Ba8Mn3Co3Sb4P3F5 in Fmmm; ML-r2SCAN+rVV10; predicted band-gap energy 0.0 eV
Gd2BiO2 (103)/SrBi2O4 (100) interface, lattice match 2; ML-r2SCAN+rVV10 (remark: this method failed a lab check); ideal work of separation 0.6 J m⁻²